crystal & symmetry & system & method & remark & result \\
\hline
Ta2CuAl3 & R-3m & - & ML-DFT-r2SCAN & - & small-sphere absorption in water over the 400–700 nm range 11.6 μm²/μm³ \\
tetragonal YPaTi4Ir4Ru10 & No. 123 & - & ML-DFT-r2SCAN & - & real part of the dielectric function at 633 nm 11.6 \\
monoclinic C16H8Br2Cl4N2 & No. 10 & - & ML-r2SCAN+rVV10 & - & energy separation between the two highest valence bands 0.004 eV \\
Mn3SeO8 & C222 & - & ML-r2SCAN+U & - & estimated minimum direct band gap 1.10 eV \\
monoclinic YBi5Ga2S12 & No. 11 & - & ML-r2SCAN+rVV10 & - & calculated density 5.64 g/cm³ \\
tetragonal SrOs2Be2 & No. 139 & - & ML-DFT-r2SCAN & - & reflectance at 633 nm 46.6 % \\
Pt6PbSn & Fm-3m & - & ML-DFT-r2SCAN & - & C12 182 GPa \\
LaPO4(010) with a Pb(111) overlayer & - & - & ML-r2SCAN+rVV10 & - & equilibrium interface separation d_eq 2.57 Å \\
cubic MgFe12Ni5Pd2N3 & No. 225 & - & ML-DFT-r2SCAN & - & charge-current spin polarization P_j 43 % \\
Cd32H32N6O2 & P-1 & - & ML-DFT-HSE06 & - & estimated electronic band gap E_g with SOC included 0.32 eV \\
Rb2ZnO2 & Ibam & - & ML-r2SCAN shifted to the HSE06 gap & - & n(0) 1.76 \\
trigonal CaScIrO6 & No. 149 & - & ML-DFT-r2SCAN & - & reflectance at 450 nm 31.0 % \\
interface of Al0.875Ga0.125As with GaAs0.1875P0.8125, pseudomorphic on AlSb(110) & - & - & ML-HSE06 + spin-orbit coupling & - & estimated band gap of the first layer 0.67 eV \\
rhombohedral Th6Cu6Sn5C10 & No. 160 & - & ML-DFT-r2SCAN & - & root-mean-square Fermi velocity 4.11 ×10⁵ m/s \\
hexagonal magnesium selenide & No. 194 & - & ML-DFT-r2SCAN & - & zero-point energy (ZPE) 32.7 meV per atom \\
cubic Mo7Pd & No. 225 & - & ML-DFT-r2SCAN & - & interband ε_2 at 0.5 eV 136 \\
In8GaSn2 & Immm & - & ML-DFT-r2SCAN & - & reflectance at 650 nm 86.4 % \\
tetragonal Ca2Mg3Ga4Ge & No. 115 & (112) slab & ML-DFT-r2SCAN & - & mean in-plane tensile surface stress 1.04 N/m \\
V2Si3Te & P4mm & - & ML-DFT-r2SCAN & - & average volume per atom 15.5 Å3/atom \\
tetragonal Ba2ScAg3O6 & No. 123 & - & ML-DFT-r2SCAN & - & real part of the dielectric function at 633 nm 2.8 \\
orthorhombic KNaTaWO6 & No. 35 & - & ML-DFT-r2SCAN & - & calculated density 7.13 g/cm³ \\
triclinic K9Pu6In3H2S19 & No. 2 & - & ML-r2SCAN+rVV10 shifted to the HSE06 gap & - & ideal PCE at 0.5 μm absorber thickness (direct transitions only) 19.2 % \\
orthorhombic Ba4PtTi2O10 & No. 64 & N_O defect, in the growth regime where the defect forms most readily & ML-r2SCAN with HSE06 band edges & further charges may be stable & E_form at the VBM (q = -1) 5.53 eV \\
Fm-3m ZrO2(111) on an Immm Na2PtO2(001) substrate & - & - & ML-r2SCAN+rVV10 & - & interface dipole potential 0.72 eV \\
Pd6Hf2Bi & P-1 & - & ML-DFT-r2SCAN & - & interband ε_2 at 3 eV 15.7 \\
orthorhombic La3NbO7 & No. 19 & - & ML-r2SCAN+U & - & C11 197 GPa \\
hexagonal Pt2Te3 & No. 194 & - & ML-DFT-r2SCAN & - & Pugh ratio (K/G) 2.31 \\
orthorhombic LaAlN2 & No. 26 & at T = 300 K & ML-DFT-r2SCAN & - & lattice thermal conductivity κ_l in the c direction 8.8 W/m-K \\
orthorhombic Cu2(ScF4)F3 & No. 62 & - & ML-r2SCAN+rVV10 & - & κ_L,min 1.14 W/m-K \\
orthorhombic Sr2TlSbSe5 & No. 36 & at T = 300 K & ML-r2SCAN+rVV10 & - & coherence contribution to lattice thermal conductivity in percent 33.8 \\
tetragonal Tl2UI2Br4 & No. 139 & - & ML-r2SCAN+U shifted to the HSE06 gap & - & index of refraction at 589 nm 2.08 \\
Na(110) on TiSi-ended Ti5Si3(0001) (Mn5Si3 structure) & - & - & ML-r2SCAN+rVV10 & - & equilibrium interface separation d_eq 2.36 Å \\